* Li3NaGeO4 (I4/m), Na_Ge defect: ML-r2SCAN with HSE06 band edges (remark: further charges may be stable) acceptor ionization energy (0/-1) 2.36 eV
* TiMg3O5 (C2/m), V_Mg defect: ML-HSE06 (remark: further charges may be stable) acceptor ionization energy (0/-1) 1.05 eV
* tungsten diselenide (P6_3/mmc), Cl_Se defect: ML-r2SCAN+rVV10 with HSE06 band edges (remark: further charges may be stable) acceptor ionization energy (0/-1) 1.51 eV
* zinc diselenite (Pbcn), F_O defect: ML-HSE06 (remark: further charges may be stable) acceptor ionization energy (0/-1) 2.67 eV
* BN (P63/mmc), Ge on B's site: ML-PBE0 (remark: further charges may be stable) acceptor ionization energy (0/-1) 3.53 eV
* CsNaOsRuC6N6 (P-1), N on C's site: ML-HSE06 (remark: further charges may be stable) acceptor ionization energy (0/-1) 2.27 eV
* SiAsS (C2/m), As_S defect: ML-HSE06 (remark: further charges may be stable) acceptor ionization energy (0/-1) 1.27 eV
* Na5La4Si4O16I (I-4), I vacancy: ML-DD-RSH-CAM (remark: further charges may be stable) acceptor ionization energy (0/-1) 6.03 eV
* Al2SiO5 (Pnma), N on O's site: ML-HSE06 (remark: further charges may be stable) acceptor ionization energy (0/-1) 2.96 eV
* SrSiO3 (P-1), P on Si's site: ML-r2SCAN with HSE06 band edges (remark: further charges may be stable) acceptor ionization energy (0/-1) 4.92 eV
* AlCd2AgO4 (I-42m), Ag_Cd defect: ML-HSE06 (remark: further charges may be stable) acceptor ionization energy (0/-1) 0.72 eV
* K2GeSe3 (P-1), As_Se defect: ML-r2SCAN+rVV10 with HSE06 band edges (remark: further charges may be stable) acceptor ionization energy (0/-1) 1.39 eV
* NbGaSr2O6 (Fm-3m), Ga_Nb defect: ML-r2SCAN with HSE06 band edges (remark: further charges may be stable) acceptor ionization energy (0/-1) 0.93 eV
* BeZn2O3 (Imm2), Pd_Be defect: ML-r2SCAN with HSE06 band edges (remark: further charges may be stable) acceptor ionization energy (0/-1) 3.05 eV
* ZrBa2O4 (I4/mmm), Mg_Zr defect: ML-HSE06 (remark: further charges may be stable) acceptor ionization energy (0/-1) 0.71 eV
* magnesium titanate (R-3), Al_Ti defect: ML-r2SCAN with HSE06 band edges (remark: further charges may be stable) acceptor ionization energy (0/-1) 1.33 eV
* MgAg2GeO4 (I-4), Ni_Ge defect: ML-r2SCAN with HSE06 band edges (remark: further charges may be stable) acceptor ionization energy (0/-1) 1.47 eV
* yttrium niobate (C2/c), V_Nb defect: ML-r2SCAN with HSE06 band edges (remark: further charges may be stable) acceptor ionization energy (0/-1) 2.12 eV
* Bi2BaB4O10 (P2_1/c), Sn_Bi defect: ML-r2SCAN with HSE06 band edges (remark: further charges may be stable) acceptor ionization energy (0/-1) 2.30 eV
* AgLa2SbO6 (P2_1/c), Li_La defect: ML-r2SCAN with HSE06 band edges (remark: further charges may be stable) acceptor ionization energy (0/-1) 0.68 eV
* holmium oxide (Ia-3), Ce_Ho defect: ML-r2SCAN with HSE06 band edges (remark: further charges may be stable; 4f levels left out) acceptor ionization energy (0/-1) 5.11 eV
* SnSe2 (Fdd2), N on Se's site: ML-DD-RSH-CAM (remark: further charges may be stable) acceptor ionization energy (0/-1) 1.41 eV
* C16H20N2O (C2), Li_H defect: ML-HSE06 (remark: further charges may be stable) acceptor ionization energy (0/-1) 4.21 eV
* CaB4S7 (Pmn2_1), Sm_Ca defect: ML-HSE06 (remark: further charges may be stable; 4f levels left out) acceptor ionization energy (0/-1) 3.27 eV
* Mg2Si2As3P (C2), O on P's site: ML-r2SCAN with HSE06 band edges (remark: further charges may be stable) acceptor ionization energy (0/-1) 1.19 eV
* ordered ZrSe0.5S1.5 (C2/m), vanadium-on-zirconium substitution: ML-HSE06 (remark: further charges may be stable) acceptor ionization energy (0/-1) 0.39 eV
* C10H11N3O2 (P2/m), interstitial O: ML-DD-RSH-CAM (remark: further charges may be stable) acceptor ionization energy (0/-1) 3.51 eV
* ScMg15YSi7O32 (Cm), V_Sc defect: ML-r2SCAN with HSE06 band edges (remark: further charges may be stable) acceptor ionization energy (0/-1) 1.64 eV
* TaCu3SeS3 (R3m), Li_S defect: ML-HSE06 (remark: further charges may be stable) acceptor ionization energy (0/-1) 2.21 eV
* ordered Ca3BiAs0.5P0.5 (P2_1/c), Na_Ca defect: ML-r2SCAN+rVV10 with HSE06 band edges (remark: further charges may be stable) acceptor ionization energy (0/-1) 0.17 eV
* BaAl(BO3)F2 (P-62c), Sn on Al's site: ML-DD-RSH-CAM (remark: further charges may be stable) acceptor ionization energy (0/-1) 7.07 eV
* SrSb2B2O7 (R32), Be on B's site: ML-r2SCAN with HSE06 band edges (remark: further charges may be stable) acceptor ionization energy (0/-1) 0.72 eV